Rough figures, taken from calculations and perturbed at random

formula	space group	system	theory	remark	result
diamond-cubic C	-	Ag_{i} diffusion, charge state 0, unpaired electrons: 3	approximate HSE06 hybrid DFT	If the spin changes on the way, to 1 unpaired electrons, the barrier in r2SCAN could be as low as 4.51 eV; If the spin changes on the way, to 1 unpaired electrons, the barrier in HSE06 could be as low as 4.36 eV	Em (3D) 6.45 eV
monoclinic ZrO2	-	diffusion of oxygen-site chlorine via oxygen vacancies, charge state +1	approximate r2SCAN meta-GGA	At the highest saddle the closed shell isn't the lowest electronic state	migration energy for two-dimensional diffusion in the (1 0 0) plane 2.27 eV
rocksalt MgO	-	Au_{i} diffusion, charge state +1	approximate r2SCAN meta-GGA	-	Em (3D) 0.52 eV
LaAlO3	R-3c	Ag migration by the interstitial mechanism, rhombohedral, charge +1	approximate r2SCAN meta-GGA	-	Em (3D) 1.2 eV
diamond-cubic Ge	-	Ag_{i} diffusion, charge state +1	approximate HSE06 hybrid DFT	-	Em (3D) 0.04 eV
bixbyite Y2O3	-	diffusion of yttrium-site hafnium via yttrium vacancies, charge state -2	approximate r2SCAN meta-GGA	-	Em (3D) 3.65 eV
θ-Al2O3	-	Ge_{i} diffusion, charge state 0	approximate r2SCAN meta-GGA	-	ΔEm ([0 1 0] direction) 0.52 eV
bixbyite Sc2O3	-	Ga_{i} diffusion, charge state +3	approximate r2SCAN meta-GGA	-	Em (3D) 1.37 eV
WC-type TaN	-	diffusion of nitrogen-site oxygen via nitrogen vacancies	approximate r2SCAN meta-GGA	-	migration energy for two-dimensional diffusion in the (0 0 1) plane 3.85 eV
zincblende GaAs	-	Ca_{i} diffusion, charge state +2	approximate r2SCAN meta-GGA	-	Em (3D) 1.28 eV
SrTiO3	I4/mcm	Ni migration by the interstitial mechanism, tetragonal, charge +2	approximate r2SCAN meta-GGA	At the highest saddle the closed shell isn't the lowest electronic state; If the spin changes on the way, to 2 unpaired electrons, the barrier in r2SCAN could be as low as 1.77 eV; If the spin changes on the way, to 2 unpaired electrons, the barrier in HSE06 could be as low as 1.78 eV	Em (3D) 3.08 eV
AlAs	F-43m	Ga migration by the interstitial mechanism, zinc-blende, charge +1	approximate r2SCAN meta-GGA	-	Em (3D) 1.4 eV
YF3	Pnma	W migration by the interstitial mechanism, orthorhombic, charge +2, unpaired electrons: 2	approximate r2SCAN meta-GGA	-	ΔEm ([0 1 0] direction) 1.25 eV
diamond-cubic Si	-	La_{i} diffusion, charge state +3	approximate r2SCAN meta-GGA	At the highest saddle the closed shell isn't the lowest electronic state; If the spin changes on the way, to 2 unpaired electrons, the barrier in r2SCAN could be as low as 0.94 eV; If the spin changes on the way, to 2 unpaired electrons, the barrier in HSE06 could be as low as 1.17 eV	Em (3D) 1.22 eV
4H-SiC	-	diffusion of silicon-site tin via silicon vacancies, charge state -2, unpaired electrons: 2	approximate r2SCAN meta-GGA	-	migration energy for two-dimensional diffusion in the (0 0 1) plane 2.58 eV
polar orthorhombic HfO2	-	N_{i} diffusion, charge state -3	approximate r2SCAN meta-GGA	r2SCAN's barrier changed by -0.35 eV from the smaller supercell to the larger, so it may not be converged in the cell's size	ΔEm ([0 0 1] direction) 1.25 eV
GeO2	P3121	In migration by the interstitial mechanism, α-quartz, charge +3	approximate r2SCAN meta-GGA	-	ΔEm ([0 0 1] direction) 0.59 eV
bulk 2H-MoS2	-	Al_{i} diffusion, charge state +1	approximate r2SCAN meta-GGA	-	migration energy for two-dimensional diffusion in the (0 0 1) plane 1.23 eV
wurtzite GaN	-	Br_{i} diffusion, charge state -1	approximate r2SCAN meta-GGA	-	Em (3D) 1.53 eV
bixbyite In2O3	-	diffusion of oxygen-site carbon via oxygen vacancies, charge state 0	approximate r2SCAN meta-GGA	r2SCAN's barrier changed by -0.36 eV from the smaller supercell to the larger, so it may not be converged in the cell's size	migration barrier at least along [1 1 1] 1.96 eV
BN	F-43m	Br migration by the interstitial mechanism, zinc-blende, charge -1	approximate r2SCAN meta-GGA	-	Em (3D) 4.4 eV
anatase TiO2	-	Ta_{i} diffusion, charge state +5	approximate HSE06 hybrid DFT	In r2SCAN a form with the displaced host atom further from the guest, or the host further rearranged, lies up to 0.3 eV below the lowest compact form	Em (3D) 2.51 eV
ZnSe	F-43m	H migration by the interstitial mechanism, zinc-blende, charge -1	approximate r2SCAN meta-GGA	-	Em (3D) 1.12 eV